Estimates for ideal, clean interfaces

formula; theory; remark; work of separation [J/m^2]
TlF(001) (Pbcm)/BaSiO3(001) (P212121) interface; surrogate r²SCAN+rVV10; -; 0.5
AuZn(111) (Pm-3m)/NaF(100) (Fm-3m) interface; surrogate r²SCAN+rVV10; this method failed a lab check: work of separation; 0.51
P63/mmc NiAs(10-11) on Cmcm ScGe(010); surrogate r²SCAN+rVV10; -; 2.44
TaB(001) (Cmcm)/Pt2Si(101) (I4/mmm) interface; surrogate r²SCAN+rVV10; -; 3.57
NiAl(110) on Sr-ended SrZrO3(101) (orthorhombic perovskite structure); surrogate r²SCAN+rVV10; this method failed a lab check: a work of adhesion's change between two substrates; 1.44
WTe2(001) (Pmn21)/Hf2Te(100) (C2/m) interface; surrogate r²SCAN+rVV10; -; 0.76
I4/mmm TiGa3(101) on Pbcn Mo2C(101); surrogate r²SCAN+rVV10; -; 3.95
Ru(10-11) (P63/mmc)/TiSi2(111) (Fddd) interface; surrogate r²SCAN+rVV10; -; 4.64
Fm-3m Cu(110) on Cmcm YGe3(001); surrogate r²SCAN+rVV10; -; 2.47
LaCuOSe(101) (P4/nmm)/Ag2SO4(001) (Fddd) interface; surrogate r²SCAN+rVV10; -; 1.15
NbB(001) (Cmcm)/YSi(111) (Cmcm) interface; surrogate r²SCAN+rVV10; -; 2.77
Cu2O(111) (Pn-3m)/CaSe(100) (Fm-3m) interface; surrogate r²SCAN+rVV10; -; 1.06
P63/mmc Hf2S(0001) on I41/amd Sn(101); surrogate r²SCAN+rVV10; -; 3.26
Pm-3m FeCo(110) on Pmmn Cu3Al(021); surrogate r²SCAN+rVV10; -; 3.42
ZrIr3(100) (Pm-3m)/WO3(001) (P4/nmm) interface; surrogate r²SCAN+rVV10; this method failed a lab check: work of separation; 1.94
film of CuPd(110) on VSi-terminated V3Si(001) (A15 type); surrogate r²SCAN+rVV10; this method has passed no lab check, and failed one on pairs that react; 4.25
Au(110) (Fm-3m)/K2Te(111) (Fm-3m) interface; surrogate r²SCAN+rVV10; this method failed a lab check: work of separation; 0.77
film of Pt3Sn(111) on TaN(110) (rock salt structure); surrogate r²SCAN+rVV10; this method has passed no lab check, and failed one on pairs that react; 3.58
Mo(100) (Im-3m)/TaB(001) (Cmcm) interface; surrogate r²SCAN+rVV10; -; 5.69
Fm-3m Ir(100) on Fm-3m PtIn2(111); surrogate r²SCAN+rVV10; -; 3.09
CrB(010) (Cmcm)/CdGeAs2(110) (I-42d) interface; surrogate r²SCAN+rVV10; this method failed a lab check: work of separation; 3.17
Pm-3n Nb3Te(100) on P63/mmc Lu(10-10); surrogate r²SCAN+rVV10; -; 3.39
MgPdF6(11-20) (R-3)/BeO(10-10) (P63mc) interface; surrogate r²SCAN+rVV10; -; 0.55
Fm-3m Cu(110) on R-3c Fe2O3(01-12); surrogate r²SCAN+rVV10; this method failed a lab check: work of separation; 1.55
Pt(100) (Fm-3m)/Ac(110) (Fm-3m) interface; surrogate r²SCAN+rVV10; -; 4.11
YbIn(100) (Pm-3m)/ZrH2(101) (I4/mmm) interface; surrogate r²SCAN+rVV10; -; 1.77
Lu(10-11) (P63/mmc)/CrB(111) (Cmcm) interface; surrogate r²SCAN+rVV10; -; 3.84
BAs(110) (F-43m)/Ge(111) (Fd-3m) interface; surrogate r²SCAN+rVV10; -; 1.65
LiZnN(110) (F-43m)/Si2N2O(110) (Cmc21) interface; surrogate r²SCAN+rVV10; -; 2.46
film of Ag(001) on ZnGa2O4(001) (spinel type); surrogate r²SCAN+rVV10; this method failed a lab check: a work of adhesion's change between two substrates; 1.15
Ni3Sn4(001) (C2/m)/Zr2InN(0001) (P63/mmc) interface; surrogate r²SCAN+rVV10; -; 3.8
film of Cu(111) on MgAl2O4(001) (spinel type); surrogate r²SCAN+rVV10; this method failed a lab check: a work of adhesion's change between two substrates; 0.75